Approximate values: calculated results with some random noise added.

[approximate r²SCAN+rVV10 with HSE06 band edges] The E_c − E_F at the interface for Ag (001)/SrF2 (111) (fluorite structure) is 3.6 eV.
Density functional theory with approximate r²SCAN+rVV10 with HSE06 band edges puts the CBO (film − the substrate) for orthorhombic PtGeSe (010) on top of SiC (100) (F-43m) at about 0.0 eV.
Within the approximate HSE06 approximation, the binding energy E_b for Ge_C^{×} + v_C^{×} → (Ge_C-v_C)^{×} (positive means attraction) for the Ge–vacancy complex (Ge_C–v_C) in diamond (C) takes the value about 5.67 eV.
The site energy w.r.t. the main interface site (substitutional, bulk-like Si) for interstitial Br at the Ge/Si(110) interface (impurity sheet density 1.59×10¹⁴ cm⁻²) (remark: another sort of site lies lower), according to approximate r²SCAN, is 0.2 eV.
In the approximate HSE06 description of the F–vacancy complex (F_O–v_Hf) in ferroelectric orthorhombic HfO2 (remark: F_O–v_Hf(-5) may not be converged; F_O–v_Hf can rearrange into a lower defect), the (3-/5-) transition level above the valence band is about 5.80 eV.
For the E_F − E_v at the interface of Pm-3m LaMg(100) on P-4m2 CdZnTe2(001) [zincblende (100)] (remark: this method failed a lab check: a barrier's change between two metals on one substrate), approximate r²SCAN+rVV10 with HSE06 band edges yields 1.20 eV.
The short answer is that the approximate HSE06 solute energy relative to the main interface site (Si site, third atomic layer on the Si side) for the Si0.5Ge0.5/Si(110) heterojunction with Sn on an interfacial Ge or Si site (impurity sheet density 1.19×10¹⁴ cm⁻²) (remark: the alloy is an ordered stand-in) is about 0.0 eV.
The entry for interstitial Mo (Mo_i) diffusion in ZnO (3+ charge state, unpaired electrons: 3) (remark: In r2SCAN a form with the displaced host atom further from the guest, or the host further rearranged, lies up to 0.2 eV below the lowest compact form) records the approximate r²SCAN E_m (3D, upper bound) as 1.24 eV.
The entry for a Σ11(332) grain boundary in W with P in hole 2 and O in hole 3 records the approximate r²SCAN segregation energy normalized by the number of defects as -2.4 eV.
The binding energy E_b for Fermi level at the conduction band minimum (positive means attraction) that approximate HSE06 assigns to the N–Cu complex (N_O–Cu_i) in low quartz (SiO2) (remark: the host may rearrange around N_O–Cu_i(-2); the host may rearrange around Cu_i(-1)) is 0.21 eV.
